Machine-learning estimates, not calculations

According to estimated HSE06, a nearest-neighbor pair of an I atom occupying an O site and substitutional Hf on the Si sublattice in α-quartz SiO2 has a binding energy (attraction positive) for Hf_Si(0) + I_O(+2) → Hf_Si–I_O(+2) of 1.27 eV.